Estimates, from a fitted model

For each compound: ML-estimated Debye temperature θ_D [K]; ML-estimated thermal conductivity [W/mK]; ML-estimated bulk modulus B [gigapascals]; ML-estimated indentation hardness [GPa]
CeTaAl3 = 320 7.9 102 6.2
TaPdSb2 = 240 12 119 4.08
ScB2C2 (space group P4/mbm) = 820 55 128 5.6
LuPAu = 240 2.8 112 4.59
CdPd5 = 270 62 165 1.82
LiGe6 = 320 15 63 4.48
Sm4RhIn = 190 1.0 58 2.91
Ga2.5Co1.5 = 410 15 140 6.3
Zr2.55Ni2Sn0.45 = 310 12 134 8.8
Nb0.31Ta0.69Se2 = 210 4.8 48.1 2.88
Nb2IrS2 = 290 9 152 5.9
Sr7Cr5O14 = 440 3.0 126 8.8
CuIr2S0.12Te3.88 = 160 3.3 83 2.96
CeCuP = 320 2.9 89 5.4
Mg2FeB2Rh5 = 380 22 199 8.2
NaCrSe1.4O0.6 = 300 1.9 62 3.08
Tm3Be5IrAu = 320 15 116 8.0
PrTe4Ru = 190 5.3 57 2.50
HPd3 = 280 43 181 2.68
V0.8Nb0.2 (space group Im-3m) = 330 19 163 3.13
Zr3GeC2 = 560 27 177 4.12
Re3Ge6.9Ga0.1 = 430 13 177 7.8
Co3Pd = 400 90 184 1.97
SmB2Si = 580 25 135 14.7